A machine-learned model estimated all of the following values to approximate the stated functional; they are not calculations or measurements. Some random noise has been added.

The predicted film-substrate work of separation (including relaxation, with the impurity remaining on the surface where it is more stable) for NiAl(110) deposited over 5.7e14 Si atoms per square centimetre on antifluorite-type Li2O(110) (remark: not checked against measurements), using estimated r2SCAN, is about 1.4 J/m².
If you need the relaxed work of separation (cost per unit area of detaching the film, with the impurity on the more favourable face) for Cd(0001) on B-ended HfB2(0001) (aluminium diboride structure) with 13.7 atoms/nm² of O between them (remark: this method has passed no lab check, and failed one on pairs that react), estimated r2SCAN+rVV10 gives about 0.4 J/m2.
Going by estimated r2SCAN+rVV10, the relaxed adhesion energy (work per area to split the interface, minimized over which surface keeps the impurity) for Au(001)/lithium metasilicate-type Li2SiO3(100) with 13.1 atoms/nm² of O between film and substrate (remark: this method failed a lab check: a work of adhesion's change between two substrates) should be 0.62 J/m².
The table lists the estimated r2SCAN+rVV10 relaxed separation energy per unit area for TiN(001) on α-MoB-type MoB(112) with 1/4 ML of B trapped beneath the film (remark: this method has passed no lab check, and failed one on pairs that react) as 2.6 J/m².
If estimated r2SCAN+rVV10 is used for rutile-type MgF2(100) covered first with an amount of B equivalent to 0.21 ML and then with NiAl(110) (remark: this method failed a lab check: a work of adhesion's change between two substrates), the resulting relaxed work of adhesion is 0.2 J/m2.
Applied to Au(111) on B-type pentoxide-type Nb2O5(111) with 12.9 atoms of Cl per square nanometre where the two meet (remark: not checked against measurements), estimated r2SCAN gives the separation energy per unit area (after relaxation, impurity kept on the side that minimizes the energy) as 0.16 J/m².
Turning to the Co(0001)-on-baddeleyite-type ZrO2(001) interface carrying an amount of Cl equivalent to 0.20 ML (remark: this method failed a lab check: a work of adhesion's change between two substrates), the estimated r2SCAN+rVV10 relaxed film-substrate work of separation amounts to about 0.71 J/m².
For the interface between Au(001) and Pd2Si(11-21) (Fe2P structure) containing N impurities at 7.5e14 cm⁻² (remark: not checked against measurements), the estimated r2SCAN impurity-modified work of separation is 0.7 J/m².
In this work, the relaxed separation energy per unit area for Tl(0001) deposited over Cr impurities at 1.4e15 cm⁻² on Mo2C(110) (ζ-Fe2N structure) (remark: this method has passed no lab check, and failed one on pairs that react) at the estimated r2SCAN+rVV10 level is 2.5 J/m².
The relaxed separation work (lower of the values for leaving the impurity on the film or on the substrate) for Ir(001) on ReO3(110) (rhenium trioxide structure) with a sheet density of 2.5e14 Cl atoms per cm² trapped beneath the film (remark: not checked against measurements), according to estimated r2SCAN, is 0.60 J/m².
The estimated r2SCAN value of the work of separation for tugarinovite-type MoO2(010) coated with Ru(0001), with 9.9e14 atoms/cm² of F at the boundary (remark: not checked against measurements) is 0.64 J/m2.
Within estimated r2SCAN+rVV10, the work of adhesion (energy per area to part the interface into relaxed surfaces, leaving the impurity where the energy is lower) for the W(110)/Ti-ended Ti5Si3(0001) (Mn5Si3 structure) interface with Zr at an areal density of 2.1 nm^-2 (remark: this method has passed no lab check, and failed one on pairs that react) comes to 3.7 J/m².
For Au(111) in contact with rutile-type OsO2(110) across an interface containing C at 2.1 atoms per nm² (remark: this method has passed no lab check, and failed one on pairs that react), the relaxed interfacial work of separation expected from estimated r2SCAN+rVV10 is about 1.14 J/m².
